Surrogate-model predictions.

MgSbPO6 [#163], at 300 K by ML-r2SCAN meta-GGA -> isochoric heat capacity Cv 2.68 MJ/(m³ K)
Na3Th2Ag5Se4Br12 [#3] by ML-r2SCAN+rVV10 shifted to the HSE06 gap -> Abbe's number 9.2